Neural-network predictions for real and hypothetical materials.

| formula | space group | case | functional | half the trace of the surface stress tensor (tensile positive) [N/m] |
|---|---|---|---|---|
| CrBiO4F | No. 12 | (20-1) face | ML-DFT-r2SCAN | 0.36 |
| In6CuO12 | R-3 | (21-31) surface | ML-DFT-r2SCAN | 1.47 |
| Ga4BiSb3 | P-43m | (210) surface | ML-r2SCAN+rVV10 | 1.24 |
| Sc2N | No. 162 | (0001) face | ML-DFT-r2SCAN | 0.28 |
| PbSr2O4 | No. 138 | (001) face | ML-DFT-r2SCAN | 0.70 |
| Ga3Re4 | No. 62 | (001) face | ML-DFT-r2SCAN | 2.58 |
| InLuO3 | No. 62 | (100) face | ML-DFT-r2SCAN | 1.40 |
| Lu6O | P-31m | (2-1-11) surface | ML-DFT-r2SCAN | 0.83 |